Estimates from a network trained on simulations.

- KIrHCl6 (P1): ML-r2SCAN+rVV10 formation energy per atom -0.99 eV per atom
- FeV(BO3)2 (R32): ML-r2SCAN+U and HSE06 εs 12.1
- CaHgO2 (R-3m): ML-r2SCAN0 ion-clamped dielectric constant 3.45
- PbZrO3 (Cm): ML-r2SCAN ion-clamped dielectric constant 5.53